Estimates, from a fitted model

# ML-estimated band gap [eV]; ML-estimated linear expansion coefficient [10⁻⁶/K]
PbSe₀.₉₅O₀.₀₅: 0.26, 19.6
CuO0.95S0.05: 1.68, 9.2
Mn₂Co₂O₇: 1.04, 8.0
EuZn₂P₁.₉Si₀.₁: 1.26, 11.6
Zn3SbN: 0.54, 15.4
Ag₅.₆Ba₆Sn₁.₄S₁₆: 1.91, 14.7
Ag0.4K0.6Cl: 4.30, 33.4
Nd₄Zr(SeO)₄: 1.31, 11.3
Ca₀.₂₁Sr₀.₇₉TiO₃: 3.27, 10.7
SrSO3: 5.81, 18.6
Pd₂Au₄Br₃: 1.25, 22.1
Cs₂RuCl₆: 1.66, 35.7
Ba2In6Se11: 2.13, 11.7
Ho₀.₀₆SnB₁.₉₄O₃F₂: 5.02, 11.9
Y₁.₆Ho₀.₄Si₄SO₁₂: 6.96, 4.8
TlSCl₃: 2.78, 34.3